- C16H18O4 (P21/c): ML-r²SCAN+rVV10 conduction-band effective mass 5.2 m_0
- Mn3Al6FeSi67 (R3m): ML-r2SCAN conduction-band effective mass 0.82 m_0